crystal & symmetry & case & theory & remark & result \\
\hline
a-Sr-As-Ga-Si-Se (23 at.% As, 13 at.% Ga, 10 at.% Si and 6 at.% Se, balance Sr) & - & - & ML-HSE06 & a learned potential made the glass & estimated bandgap without tail states 2.3 eV \\
amorphous Ge14Sb8Te61Se17 & - & - & ML-r2SCAN & a learned potential made the glass & static k value 27 \\
Mg3Sc4Zn3Ga6 & P-3m1 & - & ML-r2SCAN & - & estimated band gap E$_g$ 0.0 eV \\
bcc wolfram & - & B at infinite dilution & ML-r2SCAN & - & enthalpy of solution from the pure element 1.0 eV \\
rubidium potassium silver hydride RbKAgH$_3$ & P2$_1$/m & V$_{\mathrm{H}}$ center & ML-DD-RSH-CAM & further charges may be stable & (+1/0) defect level above the top of the valence band 2.8 eV \\
Ca2ZrTiSi2O10 & P-1 & interstitial H & ML-HSE06 & further charges may be stable & (+1/0) defect level above the top of the valence band 3.9 eV \\
largely disordered NiSr on amorphous Al2O3 with 7 O/nm² between them & - & - & ML-r2SCAN & a learned potential made the glass & ideal work of separation with unrelaxed surfaces 2.4 J/m^2 \\
Sr3PbO4 & Pmn21 & - & ML-r2SCAN & - & high-frequency dielectric constant 4.2 \\
calcium titanium oxide CaTi$_3$O$_7$ & R$\bar{3}$ & - & ML-r²SCAN+U+rVV10 & - & enthalpy of formation -3.3 eV/atom \\
La0.5Bi0.5ScO3/AgTaO3 on BaTiO3(001) & - & - & an ML model of a dielectric-dependent hybrid + spin-orbit coupling & this method failed a lab check & valence band lineup (La$_{0.5}$Bi$_{0.5}$ScO$_3$ measured from AgTaO$_3$) 0.3 eV \\
zinc gallium oxide Zn$_2$Ga$_2$O$_5$ & P4/mmm & - & ML-r²SCAN+U & - & estimated band gap E$_g$ 0.9 eV \\
TaNi$_2$ deposited on BeTe(001) & - & - & ML-r²SCAN with HSE06 band edges & this method failed a lab check & Schottky barrier Φ$_n$ 2.1 eV \\